Estimates, from a fitted model

Table. ML-estimated formation enthalpy [eV/at.].
MgSb2 | -0.27
Ba2P3 (Immm) | -1.07
Cu5O3 | -0.63
Pd0.98Y0.02 | -0.08
Li2Sn2O5 (Pbcn, No. 60) | -2.07
CoSiF6 | -3.01
Si3SnC4 | -0.09
LaCu | -0.15
EuCdSn | -0.61
CuGeH3Br3 | -0.42
Yb2ZrCoO6 | -3.23
SiMo2H4O10 | -1.82
Rb3N | 0.08
LaYb6ErS12 | -2.24
CuZr2O5 (Cmcm, No. 63) | -3.03
SrAsF7 | -2.95
Li2MnSiSe4 | -1.00
FeY2 | -0.03
BaFeRu2S6 | -0.93
Li6Ge2O7 | -2.27
AsMo3 | -0.19
AgS4 | -0.03
In4Te3Sn | -0.30
Cu2PdSnSe4 | -0.34
SrLiGe3N5 | -0.62
NiH6CrO7 | -1.20
GdRh3 | -0.51
RuS0.266Te1.064 | -0.32
Al3Hg4 (R-3, No. 148) | -0.03
Ba2NbP3 (Fm-3m, No. 225) | -1.08
Ag3As | 0.03
CsCu | 0.10